# Learned estimates of DFT results for real and hypothetical materials (not calculations)

| Compound | Method | Remark | Formation energy [eV/atom] |
|---|---|---|---|
| amorphous Si47Al33S20 oxynitride with 52% N | ML-r2SCAN+rVV10 | a learned potential made the glass | -1.9 |
| amorphous Hf44Zr29La27 oxide | ML-r2SCAN+rVV10 | a learned potential made the glass | -3.7 |
| amorphous Zr92H8 at 2.229 g/cm³ | ML-r2SCAN+rVV10 | a learned potential made the glass | 0.1 |
| Si₀.₀₉₅C₀.₉₀₅:H glass (16 at.% H, density 2.265 g/cm³) | ML-r2SCAN+rVV10 | a learned potential made the glass | 0.4 |
| Si–C–O–H glass (40 at.% Si, 25 at.% C, 12 at.% O and 23 at.% H, density 2.292 g/cm³) | ML-r2SCAN+rVV10 | a learned potential made the glass | -0.4 |
| Si-Al-O-N glass (cation ratio Si:Al = 70:30, N/(N+O) = 0.12) | ML-r2SCAN+rVV10 | a learned potential made the glass | -2.7 |
| Zr-Al-O-N glass (cation ratio Zr:Al = 70:30, N/(N+O) = 0.46) | ML-r2SCAN+rVV10 | a learned potential made the glass | -2.6 |
| Co–Pb–B glass (69 at.% Co, 7 at.% Pb and 24 at.% B) | ML-DFT-r2SCAN | a learned potential made the glass | 0.1 |
| amorphous Ti74Y26 oxynitride with 13% N | ML-r2SCAN+rVV10 | a learned potential made the glass | -3.3 |
| amorphous As35Zn8In9Se48 | ML-r2SCAN+rVV10 | a learned potential made the glass | -0.2 |
| Zr₀.₄₂Al₀.₂₆Ba₀.₁₆Y₀.₁₆Ox glass | ML-r2SCAN+rVV10 | a learned potential made the glass | -3.5 |
| Ge-Ca-O-N glass (cation ratio Ge:Ca = 73:27, N/(N+O) = 0.1) | ML-r2SCAN+rVV10 | a learned potential made the glass | -2.0 |
| Lu–Sb–Se–S glass (46 at.% Lu, 20 at.% Sb, 9 at.% Se and 25 at.% S) | ML-r2SCAN+rVV10 | a learned potential made the glass | -1.5 |
| Al-B-O-N glass (cation ratio Al:B = 58:42, N/(N+O) = 0.36) | ML-r2SCAN+rVV10 | a learned potential made the glass | -2.2 |
| amorphous Zr63Y24Al13 oxide | ML-r2SCAN+rVV10 | a learned potential made the glass | -3.7 |
| Ti₀.₅₈Zr₀.₃₂Ta₀.₁Ox glass | ML-r2SCAN+rVV10 | a learned potential made the glass | -3.4 |